Values estimated by a neural network for known or invented materials (not calculations)

Fm-3m TiC(100) on I4/mmm Ca2ZnN2(001)
functional: ML-r²SCAN+rVV10 with HSE06 band edges
remark: this method failed a lab check
Schottky barrier height for electrons: 0.86 eV

YGe(010) (Cmcm) on top of GaN(110) (F-43m)
functional: ML-r²SCAN+rVV10 with HSE06 band edges
remark: this method failed a lab check
Schottky barrier height for electrons: 0.84 eV